Values estimated by a neural network for known or invented materials (not calculations):

When CuAuBi (space group P-3m1) is calculated with ML-r²SCAN, the phonon-limited resistivity at 300 K is 17.8 μΩ cm.
We ran ML-r²SCAN on ZrPo2Te3 (space group Cmcm) and found that its phonon-limited resistivity at 300 K is 83 μΩ cm.
We ran ML-GGA-PBEsol on Co5Rh4Si10 (space group P4/mbm) and found that its phonon-limited resistivity at 300 K is 39.8 μΩ cm.
When Y3In4Ge (space group P4/mmm) is calculated with ML-r²SCAN, the phonon-limited resistivity at 300 K is 32.5 μΩ cm.
When MgAl2Si2 (space group P-3m1) is calculated with ML-r²SCAN, the phonon-limited resistivity at 300 K is 62 μΩ cm.
When CaFe3As8Ir (space group R-3) is calculated with ML-r²SCAN, the phonon-limited resistivity at 300 K is 153 μΩ cm.
We ran ML-GGA-PBEsol on Re2Ga2Si (space group P-3m1) and found that its phonon-limited resistivity at 300 K is 37.6 μΩ cm.
We ran ML-r²SCAN on La4YMn4Sn4Ir4 (space group P3m1) and found that its phonon-limited resistivity at 300 K is 151 μΩ cm.
When ZnSn (space group Cmcm) is calculated with ML-r²SCAN, the phonon-limited resistivity at 300 K is 11.7 μΩ cm.
We ran ML-r²SCAN on Sr5Ge2P (space group I4/mcm) and found that its phonon-limited resistivity at 300 K is 124 μΩ cm.
We ran ML-r²SCAN on La2RhSi3 (space group P6_3/mmc) and found that its phonon-limited resistivity at 300 K is 57 μΩ cm.
When LaZrCo (space group P4/nmm) is calculated with ML-GGA-PBEsol, the phonon-limited resistivity at 300 K is 45.5 μΩ cm.
We ran ML-GGA-PBEsol on Ni5Mo3Pt6W4 (space group P3_121) and found that its phonon-limited resistivity at 300 K is 46.0 μΩ cm.
When Sc5Ga2S3 (space group C2/m) is calculated with ML-GGA-PBEsol, the phonon-limited resistivity at 300 K is 40.6 μΩ cm.
We ran ML-r²SCAN on Ge3C3Sb2 (space group P-3m1) and found that its phonon-limited resistivity at 300 K is 21.2 μΩ cm.
When Pr10Ga6Co3Ni6O (space group Immm) is calculated with ML-r²SCAN, the phonon-limited resistivity at 300 K is 152 μΩ cm.